Estimates, from a fitted model

Each compound, then its ML-estimated bandgap [electron-volts]
Ga5Se2P3O: 2.13
CaNaNb3O9: 3.68
Na2Ga2GeSe6: 2.57
CdNi3O4: 2.25
K2CuB6As3: 1.79
Li2ZnSiSe4: 3.08
SiMg2As4Ge: 1.69
K2Pt3Se4: 1.55
Ca0.21Cd0.79CO3: 4.96
K4GeAs4Se12: 1.66
monoclinic BaGe2H6O8 (P2_1/c, no. 14): 5.20
rhombohedral Bi2TeSe1.6S0.4 (R-3m, no. 166): 0.27
Ta0.9Nb2.1O8: 3.43
K0.95Na0.05Cl: 8.27
Sr0.9Ba0.1VSeF: 1.17
GeO0.03Se1.97: 2.32